Properties predicted by machine learning:

| compound | space group | functional | bulk modulus divided by modulus of rigidity |
|---|---|---|---|
| C3H6LiO7Bi | #2 | ML-r2SCAN+rVV10 | 2.1 |
| SrLa3MgAg2 | #119 | ML-r2SCAN | 2.7 |